Surrogate-model predictions.

At the ML-r²SCAN shifted to the HSE06 gap level, barium selenite (space group P21/m) shows a refractive index at 589 nm of 1.86.
According to ML-r²SCAN shifted to the HSE06 gap, praseodymium orthophosphate (space group Immm) has a refractive index at 589 nm of 1.74.
At the ML-r²SCAN+rVV10 shifted to the HSE06 gap level, C8H10S3 (space group P-1) shows a refractive index at 589 nm of 1.99.
At the ML-r²SCAN+rVV10 shifted to the HSE06 gap level, Sr2ZnSbP (space group P21/m) shows a refractive index at 589 nm of 3.80.
At the ML-r²SCAN+rVV10 shifted to the HSE06 gap level, Ge14H15ZnO3 (space group P2) shows a refractive index at 589 nm of 2.77.
According to ML-r²SCAN shifted to the HSE06 gap, CsBH4 (space group F-43m) has a refractive index at 589 nm of 1.57.
At the ML model of an independent-particle absorption spectrum (r²SCAN, shifted to HSE06's gap) level, HfVO4 (space group P2/c) shows a refractive index at 589 nm of 2.36.
At the ML-r²SCAN+U shifted to the HSE06 gap level, K3Zn2NiF9 (space group P-3m1) shows a refractive index at 589 nm of 1.49.
According to ML-r²SCAN+U shifted to the HSE06 gap, Ca3Fe4V6O24 (space group P-3m1) has a refractive index at 589 nm of 2.16.
According to ML-r²SCAN shifted to the HSE06 gap, Ti3MnSe4O12 (space group P-1) has a refractive index at 589 nm of 2.20.
At the ML-r²SCAN+rVV10 shifted to the HSE06 gap level, Li3NbS4 (space group P-43m) shows a refractive index at 589 nm of 2.06.
According to ML-r²SCAN+U, NbMo2O6 (space group Pbcn) has a refractive index at 589 nm of 2.70.